Br9Eu3NaRb2 (space group Pnma, No. 62) / ML-r²SCAN+rVV10 and HSE06 / total (electronic + ionic) dielectric constant 8
Ba2O5W (space group Pnma, No. 62) / ML-r²SCAN and r²SCAN+rVV10 / total (electronic + ionic) dielectric constant 28
Ca3Mn2O7 (space group I4/mmm, No. 139) / ML-r²SCAN+U and HSE06 / total (electronic + ionic) dielectric constant 31
Sr3SnSe4 (space group I-43m) / ML-r²SCAN and r²SCAN+rVV10 / total (electronic + ionic) dielectric constant 26
Ba2Se2Te (space group I4/mmm, No. 139) / ML-r²SCAN and r²SCAN+rVV10 / total (electronic + ionic) dielectric constant 17
O12PbSnSr2Ti4 (space group Pmm2, No. 25) / ML-DFT-r2SCAN / total (electronic + ionic) dielectric constant 45
trigonal dilithium hexafluorozirconate / ML-DFT-r2SCAN / total (electronic + ionic) dielectric constant 9
La4S4Te3 (space group C2/m, No. 12) / ML-DFT-r2SCAN / total (electronic + ionic) dielectric constant 17
CeH6O12P3 (space group R3c, No. 161) / ML-DFT-r2SCAN / total (electronic + ionic) dielectric constant 7
AlBi2FeO6 (space group R-3, No. 148) / ML-r²SCAN+U, with HSE06's ε∞ / total (electronic + ionic) dielectric constant 61
Cu6Fe2S12Si3Zn (space group I-4, No. 82) / ML-DFT-r2SCAN / total (electronic + ionic) dielectric constant 9
AlInMgS4 (space group R3m, No. 160) / ML-r²SCAN and PBEsol / total (electronic + ionic) dielectric constant 9
Y2U3O12 (space group Ia-3d) / ML-r²SCAN0 / total (electronic + ionic) dielectric constant 15
Mg2O6TaY (space group Pc, No. 7) / ML-DFT-r2SCAN / total (electronic + ionic) dielectric constant 22
AsB2P (space group Cmmm, No. 65) / ML-r²SCANh / total (electronic + ionic) dielectric constant 9
AgAl17O32Zn6 (space group P-42m, No. 111) / ML-DFT-r2SCAN / total (electronic + ionic) dielectric constant 10
O6Pa2Sr (space group Pnma, No. 62) / ML-DFT-r2SCAN / total (electronic + ionic) dielectric constant 21
OS2SeSi2 (space group P-4n2, No. 118) / ML-DFT-r2SCAN / total (electronic + ionic) dielectric constant 5.3
La2PbS5Zn (space group I4/mcm, No. 140) / ML-r²SCAN, with PBEsol+U's ε∞ / total (electronic + ionic) dielectric constant 45
Be2O8Sn3 (space group C2/m, No. 12) / ML-DFT-r2SCAN / total (electronic + ionic) dielectric constant 9
BaHg2F6 (space group Pmma) / ML-r²SCAN+U and HSE06 / total (electronic + ionic) dielectric constant 11
MgS8SnSr6 (space group R-3, No. 148) / ML-DFT-r2SCAN / total (electronic + ionic) dielectric constant 21
Ca3GaP3 (space group Cmce) / ML-r²SCAN and r²SCAN+rVV10 / total (electronic + ionic) dielectric constant 17
Rb2AgNbS4 (space group Fddd) / ML-r²SCAN and r²SCAN+rVV10 / total (electronic + ionic) dielectric constant 7